# Estimates from a network trained on simulations for real and hypothetical materials (not first-principles results)

With ML-r²SCAN, we obtain for BaAu<sub>2</sub>SnBi (space group P2<sub>1</sub>/m) an electron-phonon resistivity at 300 K of 37.9 μΩ-cm. Calculations on a film of tetragonal CuAl<sub>2</sub>(110) on 4H SiC(11-20) with ML-r2SCAN+rVV10 with HSE06 band edges (remark: this method failed a lab check) yield a Schottky barrier height for electrons of 1.63 eV. Calculations on TaWLiB<sub>2</sub> (space group Pmmn) with ML-r²SCAN yield a G of 169 GPa. Calculations on AgIn<sub>2</sub>PS<sub>2</sub> (space group I-4m2) with ML-HSEsol yield a high-frequency dielectric constant ε<sub>∞</sub> of 6.91. With ML-r²SCAN, we obtain for Rh2Si on AlN(10-10) an areal energy density of the interface of 2.21 J m⁻². With ML-r2SCAN, quasi-harmonic to first order, we obtain for MgZn4Te5 (space group I-4) an average linear CTE at 300 K (r2SCAN) of 8.1 ×10⁻⁶ K⁻¹. With ML-r2SCAN with HSE06 band edges, we obtain for the interface between Cr<sub>3</sub>Ge and 3C-SiC(110) (remark: this method failed a lab check) a Schottky barrier height for electrons of 0.49 eV. With ML-r2SCAN+rVV10, we obtain for Pm-3m ThTe(110) on P-3m1 SrMg2As2(0001) (remark: this method failed a lab check) a work per unit area to separate the interface into two free surfaces of 1.03 J m⁻². Calculations on Mg<sub>2</sub>AlFe<sub>2</sub>B<sub>2</sub> (space group Pbam) with ML-r2SCAN, from the Fermi surface yield an average Drude plasma frequency of 2.37 eV. Calculations on cubic MgO(100) on top of tetragonal Cu<sub>2</sub>ZnSnS<sub>4</sub>(100) with ML-r2SCAN+rVV10 with HSE06 band edges yield a valence band step from Cu<sub>2</sub>ZnSnS<sub>4</sub> to MgO of -0.16 eV. With ML-r²SCAN, we obtain for the interface between Ni<sub>2</sub>Si and AlN(10-10) an areal energy density of the interface of 2.38 J m⁻². Calculations on a-SiO<sub>2</sub>/a-HfO<sub>2</sub> (oxide layer: 50% Hg + 50% Th) with ML-r²SCAN (remark: a learned potential made the glass; this method failed a lab check; the HfO2 is largely crystalline) yield a threshold voltage shift ΔV<sub>th</sub> of -0.637 V.